# A fitted model's guesses for known or invented materials (not simulated directly)

At the ML-r2SCAN level, Rb3ReO5 [P3121] shows a hole effective mass of 29.4 mₑ.
At the ML-r2SCAN level, Rb4NaLi3O4 [P-42m] shows an estimated E_gap of 2.85 eV.
At the ML-r2SCAN level, the (001) surface of Si3Ge21O8 [Pnma] shows a surface energy per unit area of 0.80 J/m^2.
At the ML-r2SCAN level, a largely disordered Ca3Ru electrode on HfSiO4, interfacial oxygen 2 nm⁻² (remark: a learned potential made the glass) shows an unrelaxed W_sep of 2.82 J/m^2.
At the ML-r²SCAN with HSE06 band edges level, a substitutional lithium impurity at the cadmium site (Li_Cd) in orthorhombic CdBe2Se3 [No. 43] (remark: further charges may be stable) shows an acceptor ionization energy (0/-1) of 0.29 eV.
At the ML-HSE06 level, rhombohedral Li6VTe4Br3 [No. 146] shows an estimated E_gap of 1.61 eV.
At the ML-r²SCAN+rVV10 with HSE06 band edges level, the TiSe2/phosphorene monolayer contact (remark: this method failed a lab check) shows an electron barrier height of 1.27 eV.
At the ML-r2SCAN level, monoclinic ordered In1.75Ga0.25O3 [No. 15] shows a G-modulus of 67 GPa.